Rough figures, taken from calculations and perturbed at random

We ran approximate HSE06 on the (Cl_C–O_i) defect complex in 4H-SiC and found that its E(0/−) - E_VBM is 3.35 eV.
When the (Hf_Si–Si_N) defect complex in beta-Si3N4 (P6_3/m) is calculated with approximate HSE06, the E(0/−) - E_VBM is 3.41 eV.
We ran approximate HSE06 on the (C_As–Ga_As) defect complex in gallium arsenide GaAs and found that its E_b for (C_As–Ga_As)[0] formed from C_As[−] + Ga_As[+] (isolated defects minus complex) is 0.92 eV.
We ran approximate HSE06 on the (Ge_Y–O_i) defect complex in cubic Y2O3 (Ia-3) and found that its E_b for (Ge_Y–O_i)[2+] formed from Ge_Y[+] + O_i[+] (isolated defects minus complex) is 0.49 eV.
When S on O's site next to S on O's site in alpha-quartz SiO2 (P3221) is calculated with approximate HSE06, the E(2+/+) - E_VBM is 1.64 eV.
When the (Ge_La–Si_La) defect complex in A-type La2O3 is calculated with approximate HSE06, the E_b for (Ge_La–Si_La)[0] formed from Ge_La[−] + Si_La[+] (isolated defects minus complex) is 0.66 eV.
When the (Ga_In–N_O) defect complex in c-In2O3 is calculated with approximate HSE06, the E_b for (Ga_In–N_O)[0] formed from Ga_In[0] + N_O[0] (isolated defects minus complex) is 0.67 eV.
When the (Ba_Hf–C_O) defect complex in monoclinic HfO2 (P2_1/c) is calculated with approximate HSE06 (remark: Ba_Hf–C_O(-2) has rearranged away from the named sites; the host may rearrange around Ba_Hf–C_O(-2)), the E_b for (Ba_Hf–C_O)[2−] formed from Ba_Hf[2−] + C_O[0] (isolated defects minus complex) is 1.85 eV.